Calculated results with some random noise added

Calculations on migration of interstitial hydrogen in GaN (space group P63mc) (wurtzite, charge +1) with approximate r2SCAN yield a hopping barrier for long-range diffusion (within the (0 0 1) plane) of 1.12 eV.
Calculations on Ta_i(+5) in GeO2 (space group P42/mnm) (rutile) with approximate r2SCAN (remark: r2SCAN's barrier changed by -0.85 eV from the smaller supercell to the larger, so it may not be converged in the cell's size; In r2SCAN a form with the displaced host atom further from the guest, or the host further rearranged, lies up to 0.8 eV below the lowest compact form) yield a hopping barrier for long-range diffusion (in all three dimensions) of 1.67 eV.
With approximate HSE06, we obtain for In_int in charge state +3 in AlAs (space group F-43m) (zinc-blende) a rate-limiting migration barrier (in all three dimensions) of 1.77 eV.
With approximate HSE06, we obtain for C at an interstitial site and substitutional N on the C site side by side in C (space group Fd-3m) a pair binding energy at total charge +1 of 3.14 eV.
With approximate HSE06, we obtain for substitutional lithium on the gallium sublattice beside iron in place of one gallium atom in β-Ga2O3 (space group C2/m) a E(0/-1) − E_VBM of 0.76 eV.
Calculations on the La vacancy paired with Sr occupying one La site at nearest-neighbour distance in hexagonal La2O3 with approximate HSE06 (remark: the host may rearrange around Sr_La–v_La(0); the host may rearrange around v_La(0)) yield a neutral complex dissociation energy of 1.38 eV.
With approximate HSE06, we obtain for C at an O site next to an extra, interstitial Cu atom in low quartz (SiO2) a ε(+2/+1) − E_V of 1.52 eV.
With approximate r2SCAN, we obtain for vacancy-assisted Nb on Rh sites (with V_Rh) in fcc Rh an energy barrier for diffusion (excluding formation) (in all three dimensions) of 2.14 eV.